{"compound": "BaMnSnSbPd4", "space_group": "P21/m", "method": "ML-r²SCAN", "plasma frequency [eV]": 3.44}